Output of a DFT surrogate for materials that may not exist.

compound	space group	theory	colour CIELAB (L*)
cubic Ta<sub>3</sub>Ti<sub>8</sub>Nb<sub>3</sub>N<sub>8</sub>	F-43m, cubic	ML-r2SCAN	79.9